melt-quenched amorphous (SiO2)0.795(Al2O3)0.151(Y2O3)0.054
functional: ML-DFT-r2SCAN
remark: a learned potential made the glass
estimated bandgap energy with band tails included: 4.73 eV

amorphous Si49La48Y3 oxide
functional: ML-DFT-HSE06
remark: a learned potential made the glass
estimated bandgap energy with band tails included: 5.71 eV

melt-quenched amorphous Si0.6Ti0.24Mg0.16O1.55N0.19
functional: ML-DFT-r2SCAN
remark: a learned potential made the glass
estimated bandgap energy with band tails included: 2.49 eV

amorphous O93Ta7 oxide
functional: ML-DFT-HSE06
remark: a learned potential made the glass
estimated bandgap energy with band tails included: 4.19 eV

melt-quenched amorphous Ge0.41Ti0.32La0.27O0.95N0.61
functional: ML-DFT-HSE06
remark: a learned potential made the glass
estimated bandgap energy with band tails included: 3.35 eV

melt-quenched amorphous Si0.7Ta0.17Y0.13O1.42N0.4
functional: ML-DFT-HSE06
remark: a learned potential made the glass
estimated bandgap energy with band tails included: 3.91 eV

melt-quenched amorphous Si0.77Ta0.17Al0.06O1.82N0.16
functional: ML-DFT-HSE06
remark: a learned potential made the glass
estimated bandgap energy with band tails included: 4.18 eV

melt-quenched amorphous As51Te40Se9 (at.%)
functional: ML-r²SCAN+D3
remark: a learned potential made the glass
estimated energy gap excluding band tails: 1.11 eV